At the ML-DFT (r2SCAN) level, Sc3Ge4Pt3 (space group P-3m1) shows a shear modulus of 45.3 GPa. At the ML-r2SCAN+U level, HfInTa2O8 (space group P-3m1) shows a shear modulus of 20.3 GPa.